ML-r2SCAN+rVV10 gives Cr3Bi7TeS15 (space group P-6m2) a widest phononic band gap of 12 1/cm.